Machine-learning estimates, not calculations

niobium-germanium(110)/nickel monoaluminide (110) junction by ML-r2SCAN+rVV10 => interfacial work of separation 3.8 J m-2